The ML-estimated coefficient of thermal conductivity of Fe2B0.8Ge0.2, for what it's worth, is 10.6 W m⁻¹ K⁻¹.